Estimates, from a fitted model

Columns: ML-estimated lattice constant c [Å]; ML-estimated thermal conductivity [W/m·K]; ML-estimated highest phonon frequency [cm⁻¹]; ML-estimated modulus of rigidity [GPa]
La2Mn3Cu9Ga7 (space group P-6, #174): 4.63 14 260 48
Zn2InSbO6 (space group R3, #146): 15.0 6.2 700 70
RbS0.05O0.95 (space group I4/mcm): 9.1 0.9 860 9
La2PCl3 (space group I41/a, #88): 10.4 1.3 290 22
AlAsH5NO5 (space group P43212): 9.6 1.4 2900 22
Gd2Al6Si4Pt0.98O0.02 (space group R-3m, #166): 36.9 17 420 50
LaO0.41F0.59BiSSe (space group P4/nmm, #129): 15.9 1.0 410 30
YSiO3F (space group P-62c, #190): 7.4 4.1 1000 62
Mn0.55Sn0.08Bi2.02Te4Pb0.33 (space group R-3m, #166): 47.0 1.0 150 19
RbTlCl4 (space group I41/a, #88): 14.5 0.70 310 4.6
CsBeCl3 (space group P6522, #179): 8.1 0.8 600 6.5
Nb4CaO11 (space group R3): 12.7 2.3 890 53
LiPd2P2 (space group I4/mmm, #139): 8.8 29 510 34
DyCu0.9Ni0.1OSe (space group P4/nmm, #129): 10.1 1.8 500 39
K4Ta6S3O24 (space group R-3c, #167): 15.0 2.2 1200 38
Ca5O2 (space group P4/mbm, #127): 8.7 49 320 15
FeOsO4 (space group P42/mnm, #136): 5.5 12 750 90
Mn0.97Co0.03Ge2 (space group I4/mcm, #140): 5.7 10 270 62
NaGaGeO4 (space group R-3): 9.9 4.1 860 25
Ti2.97V0.03SnC2 (space group P63/mmc, #194): 18.1 31 660 120
GaHO (space group P4/nmm, #129): 5.5 5.0 2400 19
Ni2AsSe2 (space group P63/mmc, #194): 14.8 14 300 27
EuCu9Ge4 (space group I4/mcm, #140): 8.5 19 280 46
FeBrF6 (space group R-3, #148): 15.1 1.7 620 13